Properties predicted by machine learning for known or invented materials.

ML-r2SCAN gives amorphous Fe<sub>54</sub>Al<sub>27</sub>Si<sub>19</sub> (at.%) (remark: a learned potential made the glass) a ρ of 5.65 g/cm³.
ML-r²SCAN+rVV10 predicts that SrZrGeO<sub>5</sub> (space group C2/c) has an E<sub>form</sub> of -3.05 eV atom⁻¹.
ML-r2SCAN gives Sr<sub>3</sub>Mg<sub>3</sub>Te<sub>2</sub>O<sub>12</sub> (space group Ia-3d) (for T = 300 K) an isotopically pure lattice thermal conductivity of 6.2 W/(m K).
ML-HSE06 gives Na2SrTh2N4 (space group R-3m) an estimated band-gap energy of 2.24 eV.